Calculated results with some random noise added

At the approximate HSE06 level, a complex of Sc substituting for Hf and a Ti atom occupying a Hf site in m-HfO2 shows a binding energy (positive if they attract) (Sc_Hf(-1) + Ti_Hf(-2) → Sc_Hf–Ti_Hf(-3)) of -0.46 eV.
According to approximate HSE06, a vacant C site in the first coordination shell of a vacancy on the Si sublattice in 3C-SiC (remark: v_Si can rearrange into a lower defect) has a pair binding energy (v_C(0) + v_Si(-1) → v_C–v_Si(-1)) of 3.76 eV.
According to approximate r2SCAN, Sn_i carrying total charge +2 in silicon has a migration energy (in all three dimensions) of 2.05 eV.
According to approximate HSE06, a complex of lanthanum replacing a hafnium atom and lanthanum in place of one zirconium atom in HfZrO4 (Pc) (an ordered alloy) has a binding energy (positive if they attract) (La_Hf(-1) + La_Zr(-1) → La_Hf–La_Zr(-2)) of -0.21 eV.
According to approximate HSE06, the 1NN complex of a single Ga vacancy with the F-on-N substitution in wurtzite GaN (P63mc) has a binding energy (Fermi level at the conduction band's bottom) of 3.2 eV.
At the approximate HSE06 level, a Zn_Al substitution beside Ge replacing an Al atom in α-Al2O3 (remark: some electrons of Ge_Al–Zn_Al(-4) may be the host's own; Ge_Al–Zn_Al(-4) may not be converged; some electrons of Ge_Al(-3) may be the host's own) shows a stabilization energy of the pair in Ge_Al(-3) + Zn_Al(-1) → Ge_Al–Zn_Al(-4) of -1.13 eV.